Every entry in this file is a machine-learned estimate of what the listed functional would return, not a calculated or measured result. Some random noise has been added.

Method: ML-estimated HSE06 hybrid DFT; property: binding energy (positive if they attract) (between neutral defects); structure: a vacancy of Zn next to interstitial Ti in InGaZnO4 (P2/m, an ordered alloy); value: 9.1 eV.
In the case of a layer of Mg(0001) on a substrate of anti-rutile-structured Ti2N(111) with Cr impurities at 1.2e15 cm⁻² sandwiched between them (remark: not checked against measurements), the work of separation after relaxation from ML-estimated r2SCAN meta-GGA is 2.5 J/m².
System: Cl at an interstitial site held at the vacancy-centred C2V cluster in diamond cubic Si (remark: all defects neutral); functional: ML-estimated HSE06 hybrid DFT; incremental interstitial binding energy: 4.4 eV.
In the ML-estimated HSE06 hybrid DFT description of Al substituting for Te as a nearest neighbour of one W atom adsorbed on the sheet in 1L-MoTe2, the binding energy (cost of moving the two defects far apart, all species neutral) is 0.5 eV.
For one Zn atom in an interstitial position trapped by a complex of one vacancy and two P on adjoining lattice sites in diamond-cubic Ge (Fd-3m), the ML-estimated HSE06 hybrid DFT incremental binding energy (separate cluster and interstitial minus the combined complex, all neutral) is about 4.54 eV.
System: the B_i defect at the Si(110) face beneath a layer of Pd2Ga (relaxed from COD 8102983) (remark: an idealized interface); functional: ML-estimated r2SCAN meta-GGA; segregation energy per dopant atom: -2.4 eV.
For the minimum segregation energy (interface minus semiconductor interior, at the most favourable site) of the YIr (relaxed from COD 1523282)/Si(001) interface with an interstitial Na atom (remark: an idealized interface), ML-estimated r2SCAN meta-GGA yields -1.3 eV.
Note on the Mo(110)/Mo-terminated CuAl2-structured Mo2B(001) interface with B at 0.56 monolayer coverage (remark: this method has passed no lab check, and failed one on pairs that react): separation energy per unit area (after relaxation, impurity kept on the side that minimizes the energy) with ML-estimated r²SCAN+rVV10 is 5.65 J/m².
For the segregation energy (best interface site versus semiconductor bulk, negative values favour pile-up) of substitutional B on the Si site at the interface that Si(001) forms with a-In0.8Nb0.2O1.7 (remark: an idealized interface; a learned potential made the glass), ML-estimated r2SCAN meta-GGA yields -1.2 eV.
The ML-estimated r2SCAN meta-GGA data give the interfacial dopant segregation energy for an interface between Rh3Se8 and Si(001) containing substitutional In on the Si site (remark: an idealized interface) as -1.91 eV.
For the palladium–zinc complex (Pd_Ge–Znᵢ) in germanium, the binding energy (positive if they attract) (between neutral defects) expected from ML-estimated HSE06 hybrid DFT is 2.5 eV.
With exchange and correlation described by ML-estimated HSE06 hybrid DFT, the binding energy of the complex (isolated defects minus complex) for neutral pair from neutral constituents for a titanium dopant on an indium site paired with a vacancy on the gallium sublattice in ZnGaInO4 (No. 10, an ordered alloy) is about 2.9 eV.
At the ML-estimated r2SCAN meta-GGA level, the dopant segregation energy for the Sn_Si substitutional defect at an interface site in the Ta/Si(001) stack (remark: an idealized interface) is -0.4 eV.
Our ML-estimated r2SCAN meta-GGA estimate of the segregation energy for one Fe atom in an interstitial position at the buried interface of Nb3Ir (relaxed from COD 4124664)-covered Si(111) (remark: an idealized interface) is -1.8 eV.
ML-estimated HSE06 hybrid DFT sequential binding energy (energy with which the preformed neutral cluster holds one further neutral interstitial) for interstitial H added to the N4V complex in diamond cubic Si (Fd-3m): 1.8 eV.
ML-estimated HSE06 hybrid DFT puts the interstitial trapping energy (energy before capture minus energy after, neutral charge states throughout) for the complex formed when one Nb atom in an interstitial position joins the vacancy-dopant cluster PV in diamond-cubic Ge at 3.2 eV.
Next is a single Be atom replacing Si at the Si(001) face beneath a layer of Er (hcp) (remark: an idealized interface), where ML-estimated r2SCAN meta-GGA puts the segregation energy per atom (most stable interface position minus a position inside the semiconductor) at -1.7 eV.
The ML-estimated r²SCAN+rVV10 data give the work of adhesion (energy per area to part the interface into relaxed surfaces, leaving the impurity where the energy is lower) for Pt(111) on scheelite-structured SrMoO4(001) with Zr at an areal density of 5.7 nm^-2 where the two meet (remark: this method failed a lab check: a work of adhesion's change between two substrates) as about 1.3 J/m².
